Neural-network predictions for materials that may not exist (not simulated directly):

With ML-HSE06, we obtain for O-site N in YOF in P2<sub>1</sub>/c (remark: further charges may be stable) a transition level ε(0/−) measured from the VBM of 2.55 eV.